Estimated by a model fitted to DFT

| Formula | Space group | System | Method | Result |
|---|---|---|---|---|
| crystalline InGaZnO4, with Ga and Zn ordered in rows | - | Sr on Zn's site next to interstitial Fe | estimated HSE06 | complex binding energy for total charge 0 0.12 eV |
| α-Al2O3 | - | beryllium substituting for aluminum paired with magnesium on the aluminum site | ML-predicted HSE06 | pair binding energy (Be_Al(+1) + Mg_Al(0) → Be_Al–Mg_Al(+1)) 0.75 eV |
| hexagonal GaN | - | interstitial Ga atom immediately neighbouring the Ge_Ga substitutional defect | ML-predicted HSE06 | energy released by the reaction Ge_Ga(+1) + Ga_i(+1) + 2 e⁻ → Ge_Ga–Ga_i(0) 0.37 eV |
| cubic Sc2O3 | Ia-3 | Re-on-Sc substitution directly beside B at a site normally held by Sc | ML-estimated HSE06 | fixed-charge binding energy for B_Sc(0) + Re_Sc(+1) → B_Sc–Re_Sc(+1) 0.54 eV |
| germanium | - | Bi replacing a Ge atom next to a Li_i interstitial | estimated HSE06 | association energy for Bi_Ge(+1) + Li_i(+1) → Bi_Ge–Li_i(+2) -0.28 eV |
| 4H-SiC | - | Sc_Si substitutional defect as a nearest neighbour of Cd on the C sublattice | ML-HSE06 | binding energy with pair and constituents neutral 1.6 eV |
| litharge-type SnO | - | P_O substitution paired with a Li atom at an interstitial site | surrogate HSE06 | neutral complex dissociation energy 1.1 eV |
| monoclinic ZrO2 | - | 1NN complex of the Cl_i defect with Ba on the Zr sublattice | ML-predicted HSE06 | charge-neutral pair binding energy 1.74 eV |
| Hf0.5Zr0.5O2 in hafnia's polar orthorhombic form, with Hf and Zr in alternate (001) planes | - | Lu replacing a Hf atom beside F replacing an O atom | estimated HSE06 | binding energy with pair and constituents neutral 5.04 eV |
| zinc-blende CdTe | F-43m | nearest-neighbor pair of a Ni_i interstitial and S on the Te site | ML-predicted HSE06 | binding energy (Fermi level at the valence band's top) 0.07 eV |
| CuAu-I ordered InGaAs2 | - | C-on-As substitution adjacent to the Hf-on-In substitution, an ordered alloy | ML-predicted HSE06 | binding energy for E_F pinned at the conduction band's bottom 0.37 eV |
| SiGe, ordered as zinc blende (the real alloy is random) | - | La on Ge's site next to O on Ge's site | estimated HSE06 | binding energy (positive if they attract) (La_Ge(+1) + O_Ge(+1) → La_Ge–O_Ge(+2)) 1.36 eV |
| zinc-blende InP | - | Al_In-P_In pair | ML-estimated HSE06 | binding energy of the neutral pair 0.11 eV |
| β-Ga2O3 | C2/m | I atom occupying an O site next to an extra, interstitial Li atom | ML-predicted HSE06 | binding energy associated with I_O(+3) + Li_i(+1) → I_O–Li_i(+4) -0.65 eV |
| beta-Si3N4 | P63/m | 1NN complex of a single P atom replacing Si with Hf at a site normally held by Si | estimated HSE06 | binding energy for Hf_Si(0) + P_Si(+1) → Hf_Si–P_Si(+1) 0.27 eV |
| MgO | Fm-3m | Be_Mg-Zr_Mg pair | surrogate HSE06 | binding energy for E_F pinned at the valence band's top 0.02 eV |
| zinc-blende AlAs | F-43m | Zn_Al-V_Al complex | ML-HSE06 | binding energy (positive if they attract) (Zn_Al(-1) + v_Al(+1) + h⁺ → Zn_Al–v_Al(+1)) 0.49 eV |
| o-HfO2 | Pca21 | one W atom in place of a host Hf atom directly beside the O_i defect | ML-estimated HSE06 | energy released by the reaction W_Hf(-3) + O_i(-2) → W_Hf–O_i(-5) -0.22 eV |
| zinc-blende ZnSe | - | Y in place of one Zn atom paired with a vacancy on the Zn site | estimated HSE06 | binding energy (positive if they attract) (Fermi level at mid-gap) 0.96 eV |
| orthorhombic Si2N2O | - | As on Si's site next to Cl on O's site | surrogate HSE06 | binding energy (positive if they attract) (As_Si(+1) + Cl_O(+1) → As_Si–Cl_O(+2)) -0.68 eV |
| bixbyite Y2O3 | - | nearest-neighbour pair of the Mn interstitial and N at a site normally held by O | ML-predicted HSE06 | binding energy of the +2 complex 1.35 eV |
| tungstenite (WS2) | P63/mmc | nearest-neighbor pair of N at a S site and a Ga_W substitution | ML-estimated HSE06 | fixed-charge binding energy (q = -2) -0.36 eV |
| bixbyite In2O3 | - | Sc_In substitutional defect in the first coordination shell of the H_i defect | ML-predicted HSE06 | binding energy of the pair in charge state +1 0.17 eV |
| wurtzite BeO | P63mc | As on O's site next to interstitial Na | ML-HSE06 | neutral binding energy 6.21 eV |
| quartz-type GeO2 | - | Cd on Ge's site next to interstitial Mn | ML-HSE06 | binding energy of the +2 complex 1.53 eV |
| zinc-blende GaAs | F-43m | single Mg atom replacing Ga in the first coordination shell of Cu at an interstitial site | ML-predicted HSE06 | binding energy (positive if they attract) (Mg_Ga(-1) + Cu_i(+1) → Mg_Ga–Cu_i(0)) 0.5 eV |
| zircon (ZrSiO4) | - | nearest-neighbor pair of Ga replacing a Zr atom and an Al atom occupying a Si site | estimated HSE06 | stabilization energy of the pair in Al_Si(-1) + Ga_Zr(0) → Al_Si–Ga_Zr(-1) 0.46 eV |
| wurtzite AlN | - | Y replacing an Al atom next to Zn at an Al site | surrogate HSE06 | complex binding energy with E_F at the conduction band's bottom 0.05 eV |
| h-BN | P63/mmc | Se on N's site next to Si on B's site | ML-predicted HSE06 | stabilization energy of the pair in Se_N(+1) + Si_B(-1) → Se_N–Si_B(0) 2.41 eV |
| wurtzite ZnO | P63mc | complex of Fe in place of one Zn atom and a H interstitial | estimated HSE06 | E_B (neutral) 0.26 eV |
| low quartz (SiO2) | - | Li interstitial next to a Li atom at an interstitial site | ML-estimated HSE06 | binding energy with pair and constituents neutral 3.75 eV |
| hexagonal La2O3 | P-3m1 | Zn occupying one La site with the Ca-on-La substitution as its nearest neighbour | estimated HSE06 | complex binding energy for total charge -2 0.05 eV |